Estimates, from a fitted model

# ML-estimated average volume per atom [Å³/atom]; ML-estimated total thermal conductivity [W m⁻¹ K⁻¹]; ML-estimated Debye characteristic temperature [kelvin]
Na4Hf3SrH2F20: 13.1 1.44 287
Ba2P3Se9: 29 1.00 165
Rb2Ni2S3O12: 13.5 2.76 385
Ba7Al2Se6F8: 23 1.35 253
SbN6O6F9: 14.2 1.28 196
TbNGa: 16.4 16.3 336
Ho3NiSi2: 21 2.12 317
NaAlC16S4Cl12F24: 17.1 1.41 171
BaCr2Si7B6: 12.2 9.6 726
SrTeN (P4/nmm): 24 2.82 217
ZnIn4S6O: 21 2.23 263
SnH3GeCl3 (Pnma): 21 1.11 174
C8H4ClCdS2O: 13.8 2.05 222
NiH10C4N2I2O2: 12.6 1.64 229
MgSi3HO8: 11.6 2.80 593
K2AlAs2: 29 1.39 206
Co3As7BrO13: 15.1 2.19 289
Ga0.78In0.22Se: 25 5.3 201
Pr7Bi11Br4: 30 10.2 173
CsSrFe3F12: 15.1 1.79 313
RbSm2CsTe4: 39 1.08 161
KZn(SeO4)C: 16.4 1.24 274
HoIn2BrO4: 15.7 3.24 318
Cs3FeC6N6: 21 1.45 207